The numbers that follow are not calculations or measurements: all are machine-learned estimates of what the specified method would give. Some random noise has been added.

The estimated HSE06 value of the full dissociation energy (cost of separating the cluster into a vacancy and individual dopants, all neutral) for a vacant site bordered by one N and three C in substitutional positions in germanium is 2.48 eV.
The estimated HSE06 prediction for the neutral complex binding energy of Be at a site normally held by Ge in the first coordination shell of Cu at an interstitial site in germanium is about 1.4 eV.
If you need the binding energy (separated minus paired, all defects neutral) for vanadium at a site normally held by B and the Cr-on-B substitution side by side in cubic BN, estimated HSE06 gives about 0.8 eV.
For a system consisting of the defect in Si (Fd-3m) made by adding a single Ta interstitial to a complex of one vacancy and four C on adjoining lattice sites (remark: all defects neutral), the estimated HSE06 stepwise interstitial binding energy is 4.2 eV.
At the estimated r2SCAN level, the segregation energy per atom (most stable interface position minus a position inside the semiconductor) for the Sn-on-Si substitution placed at the VGe2-on-Si(001) interface (remark: an idealized interface) is -0.31 eV.
With the estimated HSE06 functional, the pairwise binding energy for germanium containing a single Se atom replacing Ge and substitutional Au as nearest neighbours (remark: all defects neutral) works out to 2.0 eV.
